ML estimates for materials that may not exist

Formula, Space group, Functional, Density ρ [g/cc]
Al3 Be1 Fe3 Ni1 Pt1 Si3, No. 44, ML-r²SCAN, 6.9